Approximate values: calculated results with some random noise added.

Q: What is the approximate r2SCAN+rVV10 with HSE06 band edges CBO (In2Se3-tet − SnSb2Te4) for In2Se3-tet on SnSb2Te4? A: 0.42 eV.
With approximate r²SCAN, the 3D migration barrier for migration of the chromium interstitial in zinc blende aluminium arsenide (+1 charge state, unpaired electrons: 5) is about 0.68 eV.
The value we adopt for the approximate r²SCAN upper bound on the 3D migration barrier of migration of the ruthenium interstitial in zircon-type ZrSiO4 (+1 charge state, unpaired electrons: 1) (remark: If the spin changes on the way, to 3 unpaired electrons, the barrier in r2SCAN could be as low as 1.00 eV; If the spin changes on the way, to 3 unpaired electrons, the barrier in HSE06 could be as low as 1.02 eV) is about 3.3 eV.
Property: binding energy (positive = bound) for (B_Ga-V_Ga)^× formed from B_Ga^× + V_Ga^×; system: the boron-vacancy pair (B_Ga–V_Ga) in zinc blende gallium monoarsenide (remark: B_Ga–v_Ga can rearrange into a lower defect; v_Ga can rearrange into a lower defect); approximate HSE06 value: about 0.1 eV.
Within approximate HSE06, the ΔE_seg (In0.25Ga0.75As bulk → interface) for In0.25Ga0.75As on GaAs(001) with F incorporated interstitially at the interface (sheet concentration of 1.56×10¹⁴ atoms/cm²) comes to about -0.03 eV.
Applied to substitutional P on the Ge site at the GaAs/Ge(001) interface (sheet concentration of 0.78×10¹⁴ atoms/cm²), approximate r²SCAN gives the E(impurity at interface) − E(impurity in bulk Ge) as about -0.21 eV.
The approximate HSE06 + SOC number for the VBO (In0.375Al0.625As − AlAs0.5Sb0.5) of an InAlAs (In fraction 0.375)/AlAsSb (Sb fraction 0.5) heterostructure (substrate: InP(110)) is -0.6 eV.
According to approximate r²SCAN, the E(1−/2−) - E_VBM for the gold-hydrogen pair (Au_Si–H_i) in diamond cubic elemental silicon equals about 0.7 eV.
This section concerns As for Ge in the film (site 3, with 1 Ti and 3 Si as neighbours) at a contact of amorphous Ti0.50(Si,Ge)0.50 on Si0.5Ge0.5, sample 7, whose energy change on segregation from the bulk in approximate r2SCAN (VASP, unrelaxed, k points: 4) is -0.72 eV.
We report the approximate r2SCAN+rVV10 with HSE06 band edges CBO (SrO − MoTe2) for Fm-3m SrO(100) on P63/mmc MoTe2(0001) as about 3.50 eV.
Checked the approximate HSE06 binding energy (positive = bound) for neutral defects for Mg on Si's site next to N on C's site in 4H-SiC (P63mc) and got 3.68 eV.
